Estimated by a model fitted to DFT

hexagonal Sr(0001)/monoclinic TaON(100) junction; ML-predicted r²SCAN+rVV10 (remark: this method failed a lab check: work of separation); work of separation W$_{sep}$: 1.81 J m-2
Im-3m V(110) on P63/mmc PtSn(10-11); ML-predicted r²SCAN+rVV10; work of separation W$_{sep}$: 3.74 J m-2
cubic Bi$_4$Si$_3$O$_{12}$(110)/tetragonal HfO$_2$(100) junction; ML-predicted r²SCAN+rVV10; work of separation W$_{sep}$: 1.4 J m-2
P-6m2 MoC(10-10) on Cmcm NbB(111); ML-predicted r²SCAN+rVV10; work of separation W$_{sep}$: 5.08 J m-2
Re(0001) on MoSi2(110) (molybdenum disilicide structure); ML-predicted r²SCAN+rVV10 (remark: this method has passed no lab check, and failed one on pairs that react); work of separation W$_{sep}$: 4.69 J m-2
cubic SrPd$_2$(100)/cubic ScRh$_3$(100) junction; ML-predicted r²SCAN+rVV10; work of separation W$_{sep}$: 3.21 J m-2
cubic ZrRu(100)/tetragonal ThOTe(001) junction; ML-predicted r²SCAN+rVV10 (remark: this method failed a lab check: work of separation); work of separation W$_{sep}$: 1.66 J m-2
orthorhombic TaNi$_3$(100)/cubic TbZn(110) junction; ML-predicted r²SCAN+rVV10; work of separation W$_{sep}$: 3.43 J m-2
cubic YMg(100)/tetragonal MoO$_2$(100) junction; ML-predicted r²SCAN+rVV10; work of separation W$_{sep}$: 3.39 J m-2
orthorhombic SrSn(010)/orthorhombic TiGe$_2$(010) junction; ML-predicted r²SCAN+rVV10; work of separation W$_{sep}$: 1.02 J m-2
TiSi$_2$(010) (Cmcm)/tetragonal Mo$_5$Si$_3$(100) junction; ML-predicted r²SCAN+rVV10; work of separation W$_{sep}$: 5.09 J m-2
P6/mmm HfB2(11-20) on I4/mmm KAgO(110); ML-predicted r²SCAN+rVV10 (remark: this method failed a lab check: work of separation); work of separation W$_{sep}$: 1.79 J m-2
W(100) (Im$\bar{3}$m)/monoclinic TaSb$_2$(20$\bar{1}$) junction; ML-predicted r²SCAN+rVV10; work of separation W$_{sep}$: 3.11 J m-2
cubic ScNi$_2$(100)/cubic MgO(100) junction; ML-predicted r²SCAN+rVV10 (remark: this method failed a lab check: work of separation); work of separation W$_{sep}$: 1.09 J m-2
Al(001)/rock salt-type TaC(110) interface; ML-predicted r²SCAN+rVV10 (remark: this method has passed no lab check, and failed one on pairs that react); work of separation W$_{sep}$: 3.51 J m-2
R-3m PtTe(0001) on P63/mmc Ti2GaC(0001); ML-predicted r²SCAN+rVV10; work of separation W$_{sep}$: 2.75 J m-2